Output of a DFT surrogate for known or invented materials (not calculations).

Task: estimate the ML-DFT (r2SCAN) result for SrLaNi₃ (space group Cmcm).
Answer: interband part of Im ε(ω) at a photon energy of 0.75 eV 36.9

Task: estimate the ML-DFT (r2SCAN) result for Sr6InCu5 (space group Immm).
Answer: interband part of Im ε(ω) at a photon energy of 0.75 eV 29.2